Rough figures, taken from calculations and perturbed at random

We ran approximate HSE06 on a F–F defect pair (F(i)–F(i)) in 4H-carborundum (remark: the host may rearrange around F_i–F_i(+2)) and found that its charge-state transition level (0/2+) referenced to the VBM is 0.74 eV.
We ran approximate HSE06 on a C–C defect pair (C(O)–C(O)) in monoclinic hafnium dioxide [P21/c, monoclinic] (remark: a level of C_O–C_O may be missing) and found that its charge-state transition level (0/1+) referenced to the VBM is 3.53 eV.
When a Ge–F defect pair (Ge(Zr)–F(i)) in monoclinic zirconium oxide is calculated with approximate HSE06 (remark: Ge_Zr–F_i(+2) can rearrange into a lower defect; Ge_Zr–F_i can rearrange into a lower defect; the host may rearrange around Ge_Zr–F_i(+2)), the charge-state transition level (0/2+) referenced to the VBM is -0.09 eV.
We ran approximate HSE06 on an Y–Y defect pair (Y(Hf)–Y(Zr)) in ordered Hf0.5Zr0.5O2 [Pc, monoclinic] (alloy with ordered site occupancy) (remark: the host may rearrange around Y_Hf–Y_Zr(+1)) and found that its charge-state transition level (0/1+) referenced to the VBM is 0.39 eV.